Approximate values from a learned model for real and hypothetical materials (not first-principles results):

With ML-HSE06, we obtain for Mg2Re2Te5 (space group R-3) a high-frequency relative permittivity of 11.3.
Calculations on cubic ZnTe(110) with a cubic PbTiO3(100) overlayer with ML-r2SCAN+rVV10 with HSE06 band edges yield a hole barrier from PbTiO3 into ZnTe of -1.46 eV.
Calculations on (Pr,Zr)O_x-inserted amorphous SiO2/HfO2 (inserted cations: 75% Pr, 25% Zr) with ML-r²SCAN (remark: a learned potential made the glass; this method failed a lab check; the HfO2 is largely crystalline) yield a V_t shift of -0.493 V.
Calculations on Se13H13FN2OS (space group P-1) with ML-r2SCAN+rVV10 yield a hole effective mass of 4.8 m₀.
Calculations on CsNpO6Sb (space group Imma, #74) with ML-r²SCAN yield a static dielectric constant ε_0 of 15.8.
With ML-r2SCAN+rVV10, we obtain for Td-WTe2/1L GaSe an unrelaxed work of separation W_sep of 0.23 J/m².
With ML-r²SCAN, we obtain for crystalline MoC on amorphous Al2O3 with 4.5 O/nm² between them (remark: a learned potential made the glass; this method failed a lab check) a gate electrode EWF of 4.53 eV.
Calculations on ScSi2Zn4 (space group P63/mmc, #194) with ML-r²SCAN yield a predicted electronic band gap of 0.00 eV.
With ML-r2SCAN+rVV10 with HSE06 band edges, we obtain for tetragonal CdZnTe2(112) [zincblende (110)] with a tetragonal MgTa2O6(101) overlayer a hole barrier from MgTa2O6 into CdZnTe2 of -2.92 eV.
Calculations on a (11-22)-oriented MgSn3Zr5 surface (space group P63/mcm, #193) with ML-r²SCAN yield an E_vac − E_F of 3.88 eV.
With ML-HSE06 with spin-orbit coupling where it matters, over all directions, we obtain for As2Ge5O10 (space group P2/c, #13) an effective mass of electrons of 1.26 m₀.
Calculations on Mg on Ga's site in SrGa4O7 (space group Pmn21) with ML-r2SCAN with HSE06 band edges (remark: further charges may be stable) yield a (1−/0) charge transition level above the VBM of 1.33 eV.
With an ML model of the study of adsorption in HSE06 (starting from r2SCAN's structures), we obtain for a (221)-oriented Li4O5W surface (space group P-1, #2) an E_ads(N) from HSE06 of 2.50 eV.
Calculations on Mg24MoTe32Zn7 (space group P-42m, #111) with ML-r²SCAN yield a Tr(κ_L)/3 of the isotopically pure material at 300 K (BTE, r2SCAN functional) of 5.5 W/mK.
Calculations on a-La0.9Ga0.1O1.5/InGaAs2 with ML-r2SCAN with hybrid band edges (remark: a learned potential made the glass; this method failed a lab check) yield a conduction-edge offset (barrier for electrons) of 2.73 eV.
With an ML model of the study of adsorption in HSE06+D4 (starting from r2SCAN's structures), we obtain for a (110)-oriented LaMn4P2 surface (space group P42/mnm, #136) an OH adsorption energy (HSE06+D4) of -1.92 eV.